Output of a DFT surrogate for materials that may not exist (not first-principles results):

ML-r2SCAN+rVV10 run on amorphous La47P33Nb20 oxide (remark: a learned potential made the glass) finished: formation energy = -3.24 eV/atom
ML-r2SCAN+rVV10 run on melt-quenched amorphous SrO-SiO2-P2O5 (molar ratio 56.4:41:2.6) (remark: a learned potential made the glass) finished: formation energy = -3.21 eV/atom
ML-r2SCAN+rVV10 run on amorphous Ni57Ge23Hf20 oxide (remark: a learned potential made the glass) finished: formation energy = -2.21 eV/atom
ML-r2SCAN+rVV10 run on melt-quenched amorphous SiO2-P2O5-B2O3 (molar ratio 84.4:8.1:7.5) (remark: a learned potential made the glass) finished: formation energy = -2.81 eV/atom
ML-r2SCAN+rVV10 run on melt-quenched amorphous B2O3-Na2O-Al2O3 (molar ratio 72:17:11) (remark: a learned potential made the glass) finished: formation energy = -2.60 eV/atom
ML-r2SCAN+rVV10 run on melt-quenched amorphous Si0.89Mg0.11O1.62N0.18 (remark: a learned potential made the glass) finished: formation energy = -2.73 eV/atom
ML-r2SCAN+rVV10 run on melt-quenched amorphous ZrO2-Ta2O5-Al2O3 (molar ratio 68.4:19.7:11.8) (remark: a learned potential made the glass) finished: formation energy = -3.38 eV/atom
ML-r2SCAN run on a-Fe64Co18B18 (remark: a learned potential made the glass) finished: formation energy = 0.03 eV/atom